Estimates, from a fitted model

compound | ML-estimated Poisson coefficient
Y2HoNbO7: 0.26
TiO0.021C0.119N0.77: 0.22
SnH2C3S: 0.28
V2GeAsS2: 0.23
LaFe [Pm-3m]: 0.33
K3Ge0.92Si0.08Te3 [#15]: 0.26
Li4ZrSi2: 0.20
KCaRuNO6: 0.31
Ti3AlGa0.1C1.8: 0.19
LiBH5N: 0.26
ScV2Ga3.92Al0.08: 0.21
Ir3Co: 0.26
H5NGe2: 0.25
Ba0.01Eu0.99F3 [#62]: 0.30
Hf4NbC4N [#225]: 0.19
Nd2Ge2O7 [Fd-3m]: 0.27
Zr3SiC2: 0.21
O4CN3: 0.30
Y3Ga12Ni4: 0.27